## film of monoclinic Y2SiO5 (20-1) on hexagonal WSe2 (0001)
ML-r²SCAN+rVV10 with HSE06 band edges results
valence band step from the substrate to the film: -2.2 eV

## Zr2Si3SN6 in P42/nmc, (101) surface, from the bulk band edges
ML-DFT-HSE06 results
ionization potential (IP): 6.1 eV

## amorphous Co55Y39Sc6 oxide
ML-r²SCAN+rVV10 results
remark: a learned potential made the glass
E: 107 GPa

## In0.1875Al0.8125Sb/Al0.0625Ga0.9375Sb heterojunction, (001) orientation, at the in-plane lattice constant of GaSb
ML-HSE06+SOC results
remark: this method failed a lab check
conduction band step from the first layer to the second layer: -0.4 eV

## Ca2LaSbO6 in R-3, at 300 K
ML-DFT-r2SCAN results
isotopically pure κ_ph: 2.4 W m-1 K-1

## CuTe contact to BeTe (001)
ML-r²SCAN with HSE06 band edges results
remark: this method failed a lab check
n-type SBH: 2.1 eV

## Sc2VRe3(10-11) surface in R-3m, #166
ML-r²SCAN+rVV10 results
surface formation energy: 3.0 J m-2

## Na5CaTaP4 in Imm2, #44, calcium on the sodium site, growth conditions most conducive to defect formation
ML-r²SCAN+rVV10 with HSE06 band edges results
remark: further charges may be stable
defect formation energy at mid-gap: 0.2 eV

## amorphous yttrium lead oxide (Y0.63Pb0.37O1.315)
ML-r²SCAN+rVV10 results
remark: a learned potential made the glass
formation energy per atom: -2.9 eV per atom

## Sn2H10K4N2OPbSe4 in P-1, #2
ML-r²SCAN+rVV10 results
hole effective mass: 3 m_e

## HgS/Hg0.4375Zn0.5625S0.875Se0.0625Te0.0625 heterojunction, (110) orientation, at the in-plane lattice constant of GaAs
ML-HSE06+SOC results
remark: this method failed a lab check
conduction band step from the first layer to the second layer: 0.6 eV

## SrAu2O4 in I4_1/a, #88, vacant gold site
ML-DFT-HSE06 results
remark: further charges may be stable
charge-state transition level (+/0) referenced to the VBM: 1.0 eV

## SrPdAu4 in F-43m, #216
ML-DFT-r2SCAN results
heat of formation: -0.4 eV per atom

## Rb2Ga2B2P4O16(OH)2 in P1, #1
ML-r²SCANh results
remark: without LO-TO splitting
highest-frequency Γ mode without LO–TO splitting: 3309 cm^-1

## In3(Se2)4 in R-3, #148, neutral vacant indium site, indium chemical potential at its upper limit
ML-r²SCAN+U results
energy of formation: 2.6 eV

## BaPbSc2O5 in P1, #1
ML-r²SCAN+U results
estimated VBM–CBM gap: 3.2 eV

## amorphous B64Si28Li8 oxide
ML-DFT-r2SCAN results
remark: a learned potential made the glass
static dielectric constant: 3.9

## a-Te-Se-Hf-In (18 at.% Se, 16 at.% Hf and 7 at.% In, balance Te)
ML-r²SCAN with HSE06's shift results
remark: a learned potential made the glass; this method failed a lab check
estimated Tauc gap: 0.9 eV

## Sr2MnS3 in C2/m
ML-DFT-HSE06 results
estimated VBM–CBM gap: 3.1 eV

## a-HfO2 with a WZr overlayer, with 4.5 interfacial O atoms per nm²
ML-DFT-r2SCAN results
remark: a learned potential made the glass
unrelaxed W_ad: 3.5 J m-2

## Tl2SnTeS2 in Pnma, #62
ML-r²SCAN+rVV10 results
remark: without LO-TO splitting
highest-frequency Γ mode without LO–TO splitting: 332 cm^-1

## CdPt3O6 in Cmmm
ML-DFT-r2SCAN results
hole effective mass: 0.8 m_e

## CdZn4O5 in I-4m2, #119, aluminum substitutional on zinc
ML-DD-RSH-CAM results
remark: further charges may be stable
charge-state transition level (+/0) referenced to the VBM: 2.9 eV

## CaPt2 in Fd-3m, #227
ML-DFT-r2SCAN results
electron-phonon resistivity at 300 K: 26 μΩ·cm

## AcMo2SbO9 in C2/c, #15, lithium interstitial
ML-DFT-HSE06 results
remark: further charges may be stable
charge-state transition level (+/0) referenced to the VBM: 3.3 eV

## GdMnO3 in Pnma, Gd and Mn on each other's sites, charge: 0
ML-r²SCAN+U results
energy cost of swapping two nearby atoms: 2.6 eV

## β-Al0.75Ga1.25O3/β-Al0.75In0.25GaO3 heterojunction, (−201) orientation, at the in-plane lattice constant of β-Ga2O3
an ML model of a dielectric-dependent hybrid+SOC results
remark: this method failed a lab check
conduction band step from the first layer to the second layer: 0.0 eV

## Y2CuBi5Pd4Rh2 in Cmmm, #65
ML-DFT-r2SCAN results
estimated VBM–CBM gap: 0.0 eV

## KLiTe in P4/nmm, #129
ML-r²SCAN+rVV10 results
mean κ_lat at 300 K with no phonon–isotope scattering (r2SCAN phonon BTE): 2.9 W m-1 K-1

## PtTe2 monolayer/1T-TaS2 interface
ML-r²SCAN+rVV10 with HSE06 band edges results
remark: this method failed a lab check
n-type SBH: 0.8 eV

## LAMOX (La2Mo2O9) in P-3m1, #164
ML-r²SCAN+rVV10 results
estimated VBM–CBM gap: 3.3 eV

## ScHSe in P-6m2, #187
ML-DFT-HSE06 results
estimated VBM–CBM gap: 1.4 eV